C28H32MnN10Ti8 [P-1]
functional: ML-r2SCAN+rVV10 shifted to the HSE06 gap
onset of direct absorption at 10 per μm: 3.51 eV

Ta3O7F [Pnma]
functional: ML-r2SCAN shifted to the HSE06 gap
onset of direct absorption at 10 per μm: 4.95 eV

K3Ga3AgS5 [C2/m]
functional: ML-r2SCAN+rVV10 shifted to the HSE06 gap
onset of direct absorption at 10 per μm: 3.39 eV

TlVF6 [R-3]
functional: ML-r2SCAN shifted to the HSE06 gap
onset of direct absorption at 10 per μm: 4.02 eV

TiSi39C40 [Pm]
functional: ML-r2SCAN shifted to the HSE06 gap
onset of direct absorption at 10 per μm: 4.52 eV

Rb3NdP2O8 [P-3m1]
functional: ML-r2SCAN shifted to the HSE06 gap
onset of direct absorption at 10 per μm: 7.28 eV

Sr2SbF [Cmce]
functional: ML-r2SCAN+rVV10 shifted to the HSE06 gap
onset of direct absorption at 10 per μm: 2.26 eV

In2TeS [R3m]
functional: ML-r2SCAN shifted to the HSE06 gap
onset of direct absorption at 10 per μm: 2.29 eV

Cs2SeI2Br4 [I4/mmm]
functional: ML-r2SCAN+rVV10 shifted to the HSE06 gap
onset of direct absorption at 10 per μm: 2.36 eV

RaY3Br2NF14 [Pbcm]
functional: ML-r2SCAN shifted to the HSE06 gap
onset of direct absorption at 10 per μm: 5.82 eV

SrZrCuOsO6 [P1]
functional: ML-r2SCAN shifted to the HSE06 gap
onset of direct absorption at 10 per μm: 1.90 eV

CsNaK2OCl2 [I4mm]
functional: ML-r2SCAN+rVV10 shifted to the HSE06 gap
onset of direct absorption at 10 per μm: 5.20 eV

NaCaYCl6 [P-31c]
functional: ML-r2SCAN+rVV10 shifted to the HSE06 gap
onset of direct absorption at 10 per μm: 6.70 eV

FBr [I4/mmm]
functional: ML-r2SCAN+rVV10 shifted to the HSE06 gap
onset of direct absorption at 10 per μm: 4.32 eV

NaLiMgF4 [Imma]
functional: ML-r2SCAN shifted to the HSE06 gap
onset of direct absorption at 10 per μm: 9.83 eV

NaBaLaBr6 [P-31c]
functional: ML-r2SCAN+rVV10 shifted to the HSE06 gap
onset of direct absorption at 10 per μm: 5.90 eV

Nb3CuAgO9 [C2/m]
functional: ML-r2SCAN shifted to the HSE06 gap
onset of direct absorption at 10 per μm: 3.91 eV

Ra5Mg10Sb4As6O40 [R-3]
functional: ML-r2SCAN+U shifted to the HSE06 gap
onset of direct absorption at 10 per μm: 6.04 eV

Si11H6Cl2FN [P-1]
functional: ML-r2SCAN+rVV10 shifted to the HSE06 gap
onset of direct absorption at 10 per μm: 2.79 eV

TlAc3O4Br2 [P21]
functional: ML-r2SCAN shifted to the HSE06 gap
onset of direct absorption at 10 per μm: 4.69 eV

TlUO3Cl [P21/m]
functional: ML-r2SCAN shifted to the HSE06 gap
onset of direct absorption at 10 per μm: 3.85 eV

BaLa2CoO5 [I4/mcm]
functional: ML-r2SCAN shifted to the HSE06 gap
onset of direct absorption at 10 per μm: 4.82 eV

K2Be(AgH2)4 [P-1]
functional: ML-r2SCAN shifted to the HSE06 gap
onset of direct absorption at 10 per μm: 3.18 eV

ZnIr2Te4 [Fd-3m]
functional: ML-r2SCAN+rVV10 shifted to the HSE06 gap
onset of direct absorption at 10 per μm: 1.77 eV